Neural-network predictions for materials that may not exist (not calculations).

MgFePdPt in I-4m2 was studied in ML-r²SCAN, where its interband ε2 (1.5 eV) equals 24.5.
Within ML-r²SCAN, Y2Au4Ag3Sb in C2/m, monoclinic is found to have an interband ε2 (1.5 eV) of 26.6.
Within ML-r²SCAN, BaYGe in P213, cubic is found to have an interband ε2 (1.5 eV) of 12.8.
Ni6Si2Te in P-62m, hexagonal was studied in ML-r²SCAN, where its interband ε2 (1.5 eV) equals 26.4.
Within ML-r²SCAN, SrZnAlSn2 in I-4m2, tetragonal is found to have an interband ε2 (1.5 eV) of 21.8.
Within ML-r²SCAN, La2CoRh3Al4 in P-4m2, tetragonal is found to have an interband ε2 (1.5 eV) of 24.4.
Within ML-r2SCAN+rVV10, RhIrBi6 in C2/m, monoclinic is found to have an interband ε2 (1.5 eV) of 34.9.
Within ML-r²SCAN, WPtCu in P4/nmm, tetragonal is found to have an interband ε2 (1.5 eV) of 39.5.
Within ML-r²SCAN, Fe2InSn2 in Pmmn, orthorhombic is found to have an interband ε2 (1.5 eV) of 32.6.
Sr2Ag3In2 in Cmcm, orthorhombic was studied in ML-r²SCAN, where its interband ε2 (1.5 eV) equals 19.6.
MnVP3 in C2/m, monoclinic was studied in ML-r²SCAN, where its interband ε2 (1.5 eV) equals 21.7.
Within ML-r²SCAN, LaRh3Si7 in R-3c, rhombohedral is found to have an interband ε2 (1.5 eV) of 19.6.
Within ML-r²SCAN, TiV2Cu in P42/mmc, tetragonal is found to have an interband ε2 (1.5 eV) of 39.4.
Within ML-r²SCAN, CoPdPt in P3m1 is found to have an interband ε2 (1.5 eV) of 30.6.
LaPdGe in P4/nmm, tetragonal was studied in ML-r²SCAN, where its interband ε2 (1.5 eV) equals 14.4.
YPdAuAl in F-43m, cubic was studied in ML-r²SCAN, where its interband ε2 (1.5 eV) equals 14.1.
Within ML-r²SCAN, Y3Zn2Rh in P6/mmm, hexagonal is found to have an interband ε2 (1.5 eV) of 16.4.
SrPd2Au3 in Ima2 was studied in ML-r²SCAN, where its interband ε2 (1.5 eV) equals 23.6.
Ba2Pd in Pnma, orthorhombic was studied in ML-r²SCAN, where its interband ε2 (1.5 eV) equals 14.1.
Within ML-r²SCAN, Sc12Ni3S10O5 in Imm2 is found to have an interband ε2 (1.5 eV) of 7.5.
Ti4NbRh3 in P4/mmm, tetragonal was studied in ML-r²SCAN, where its interband ε2 (1.5 eV) equals 28.7.
Within ML-r²SCAN, W7Mn in R-3m, rhombohedral is found to have an interband ε2 (1.5 eV) of 31.9.
Within ML-r²SCAN, Nb3Rh2In3 in P-62m is found to have an interband ε2 (1.5 eV) of 34.4.
Y3Al4In2 in C2/m, monoclinic was studied in ML-r²SCAN, where its interband ε2 (1.5 eV) equals 22.7.
Al2Sn3 in Immm, orthorhombic was studied in ML-r²SCAN, where its interband ε2 (1.5 eV) equals 35.3.
Within ML-r²SCAN, LaLiIn in P-62m, hexagonal is found to have an interband ε2 (1.5 eV) of 25.0.
Within ML-r²SCAN, Y6Mn3Fe2Cu3Au in Pm is found to have an interband ε2 (1.5 eV) of 24.0.
TiPb4 in P4/nbm was studied in ML-r²SCAN, where its interband ε2 (1.5 eV) equals 35.1.
SrAuIn4 in Cmcm, orthorhombic was studied in ML-r²SCAN, where its interband ε2 (1.5 eV) equals 35.8.
Ca4RuGa in C2/c was studied in ML-r²SCAN, where its interband ε2 (1.5 eV) equals 20.7.
Within ML-r²SCAN, Sr2Pd4Al3Ge in P-4m2, tetragonal is found to have an interband ε2 (1.5 eV) of 20.2.
Within ML-r²SCAN, La2Pd6BeAs in R-3m, rhombohedral is found to have an interband ε2 (1.5 eV) of 19.6.